Machine-learning estimates for possibly hypothetical materials (not first-principles results):

Gd2CdPtO6 (R3, rhombohedral) was studied in ML-r2SCAN, where its hole density-of-states effective mass equals 4.3 m0.

Rb2TlScBr6 (R3, rhombohedral) was studied in ML-r²SCAN+rVV10, where its hole density-of-states effective mass equals 2.97 m0.

FrRb2Au3P2 (R-3m, rhombohedral) was studied in ML-r²SCAN+rVV10, where its hole density-of-states effective mass equals 1.75 m0.

Y3NbO7 (P-1, triclinic) was studied in ML-r2SCAN, where its hole density-of-states effective mass equals 4.8 m0.

Tl2Ni2PdO6 (C2/m, monoclinic) was studied in ML-r²SCAN+U, where its hole density-of-states effective mass equals 3.34 m0.

Within ML-r²SCAN+rVV10, Rb2CePuSe4 (P2/m, monoclinic) is found to have a hole density-of-states effective mass of 11.9 m0.

C16H18P4Si4 (P-1, triclinic) was studied in ML-r²SCAN+rVV10, where its hole density-of-states effective mass equals 5.8 m0.

CsK2Li2Ca3I11 (I41/a, tetragonal) was studied in ML-r²SCAN+rVV10, where its hole density-of-states effective mass equals 3.90 m0.

CsK2LiH4 (Cmcm) was studied in ML-r2SCAN, where its hole density-of-states effective mass equals 5.1 m0.

Within ML-r2SCAN, Cs5PS4F2 (Amm2, orthorhombic) is found to have a hole density-of-states effective mass of 7.9 m0.

LiBeBi (P63mc, hexagonal) was studied in ML-r²SCAN+rVV10, where its hole density-of-states effective mass equals 0.65 m0.

Ni2Mn3O8 (P63mc, hexagonal) was studied in ML-r²SCAN+U, where its hole density-of-states effective mass equals 6.5 m0.

Sr3Al2ZrO8 (P-3m1, trigonal) was studied in ML-r2SCAN, where its hole density-of-states effective mass equals 8.0 m0.

Within ML-r2SCAN, Li4MgN3H3 (Imm2, orthorhombic) is found to have a hole density-of-states effective mass of 3.49 m0.

Within ML-r²SCAN+rVV10, RaTe3 (Pc, monoclinic) is found to have a hole density-of-states effective mass of 1.19 m0.

Ba4NdSnNb3O15 (P3m1, trigonal) was studied in ML-r2SCAN, where its hole density-of-states effective mass equals 7.9 m0.

Within ML-r2SCAN, FrAg3S2 (C2/m, monoclinic) is found to have a hole density-of-states effective mass of 2.22 m0.

CsRbIn2Cl8 (P-1, triclinic) was studied in ML-r²SCAN+rVV10, where its hole density-of-states effective mass equals 9.4 m0.

K4AgSbCl8 (P-1) was studied in ML-r²SCAN+rVV10, where its hole density-of-states effective mass equals 3.75 m0.

CaAsF5 (P-1, triclinic) was studied in ML-r2SCAN, where its hole density-of-states effective mass equals 9.3 m0.

Fr2MnCl4 (I4/mmm) was studied in ML-r²SCAN+U+rVV10, where its hole density-of-states effective mass equals 8.7 m0.

CuCd(SeO3)2 (C2/m, monoclinic) was studied in ML-r2SCAN, where its hole density-of-states effective mass equals 11.7 m0.

Within ML-r²SCAN+rVV10, K5AgO2Te (P4/mmm, tetragonal) is found to have a hole density-of-states effective mass of 6.3 m0.

Within ML-r2SCAN, K3ReO2(CSb)4 (P-1, triclinic) is found to have a hole density-of-states effective mass of 1.85 m0.